Sr₁₂Y₃AmMg₉ [R3̄m] | ML-DFT (r2SCAN) | estimated band gap: 0.00 eV
elemental tin(202̄1) surface [P6₃/mmc] | ML-DFT (r2SCAN) | work function: 4.27 eV